Estimated by a model fitted to DFT

compound  space group  system  theory  result
Ga2O3  C2/m  Pd migration by the interstitial mechanism, β-phase, charge +2  surrogate r2SCAN  long-range migration barrier 0.89 eV
Al2O3  R-3c  interstitial Ni diffusion, corundum, charge +3  ML-predicted r2SCAN  hopping barrier for long-range diffusion 3.3 eV
GaAs  F-43m  diffusing Ta interstitials carrying total charge +1, zinc-blende  ML-estimated r2SCAN  rate-limiting migration barrier 1.59 eV
Ge  Fd-3m  Ru(i) carrying total charge 0, diamond-cubic  ML-predicted HSE06  kinetic barrier to long-range diffusion 0.85 eV
TiO2  -  +1 state of Fe_int, anatase  ML-HSE06  migration barrier 0.77 eV
BeO  P63mc  migration of interstitial P, wurtzite, charge -1  ML-predicted r2SCAN  migration barrier 1.62 eV
CdTe  F-43m  diffusing S interstitials in the 0 charge state, zinc-blende  ML-estimated r2SCAN  activation energy for migration 0.55 eV
zinc-blende BAs  -  Nb_B–V_B pair, q = +1  ML-predicted r2SCAN  hopping barrier for long-range diffusion 3.97 eV
hafnon, HfSiO4  -  Fe_i with charge +2  ML-estimated r2SCAN  migration barrier 0.59 eV
ZrO2  -  Sr_Zr + V_Zr complex carrying total charge -6, tetragonal  ML-estimated HSE06  migration barrier 3.06 eV
AlN  -  Fe_int in charge state +3, wurtzite  ML-HSE06  activation energy for migration 2.14 eV
SiGe, ordered as zinc blende (the real alloy is random)  -  +1 state of diffusing Ni interstitials  estimated HSE06  migration barrier 0.35 eV
Si3N4  P63/m  interstitial In diffusion, β-phase, charge +3  ML-HSE06  activation energy for migration 0.16 eV
4H-SiC  -  In substituting Si and migrating via a Si vacancy [-2]  ML-r2SCAN  diffusion barrier 3.57 eV
SnO  -  0 state of the interstitial Pd atom, tetragonal  estimated HSE06  diffusion barrier 0.69 eV
rock-salt MgO  -  B substituting Mg and migrating via a Mg vacancy [-1]  ML-r2SCAN  long-range migration barrier 2 eV
wurtzite ZnO  -  Nb_Zn-V_Zn pair, q = -1  surrogate r2SCAN  migration energy 1.55 eV
InP  F-43m  vacancy-mediated W diffusion, zinc-blende, on In's site, paired with a vacancy of In, charge 0  ML-HSE06  hopping barrier for long-range diffusion 2.3 eV
GaP  F-43m  interstitial Cd diffusion, zinc-blende, charge +2  surrogate r2SCAN  activation energy for migration 0.69 eV
WS2  -  Si in interstitial configuration in the +2 charge state, bulk 2H  estimated r2SCAN  migration enthalpy 1.15 eV
LiTaO3  R3c  Co migration by the interstitial mechanism, rhombohedral, charge +2  surrogate HSE06  energy barrier for diffusion (excluding formation) 1.54 eV
bulk 2H-WSe2  -  interstitial Fe atom carrying total charge +1  ML-estimated r2SCAN  migration barrier 0.88 eV
CaF2  Fm-3m  Cu_Ca–V_Ca complex in charge state -3, fluorite-type  estimated r2SCAN  migration energy 1.63 eV
YF3  Pnma  interstitial Fe atom carrying total charge +2, orthorhombic  ML-estimated HSE06  hopping barrier for long-range diffusion 1.54 eV
Cu2O  Pn-3m  Sn_int [0], cuprite  ML-estimated r2SCAN  migration barrier 0.63 eV
NiSi2  -  Cd_Ni + V_Ni complex, fluorite-type  ML-predicted r2SCAN  migration barrier 3.35 eV
GeO2  P42/mnm  diffusing La interstitials [+3], rutile  ML-r2SCAN  activation energy for migration 2.26 eV
Sc2O3  Ia-3  Ni migration by the interstitial mechanism, bixbyite, charge +1  estimated r2SCAN  migration energy 1.22 eV
BN  F-43m  Pt migration by the interstitial mechanism, zinc-blende, charge 0  surrogate r2SCAN  diffusion barrier 1.28 eV
rhombohedral YOF  -  interstitial Mn atom in charge state +3  surrogate HSE06  long-range migration barrier 1.98 eV
Si  -  As_i [0], diamond-cubic  ML-predicted r2SCAN  migration energy 0.3 eV
C  Fd-3m  Ag on interstitial sites, q = 0, diamond-cubic  ML-HSE06  migration barrier 0.69 eV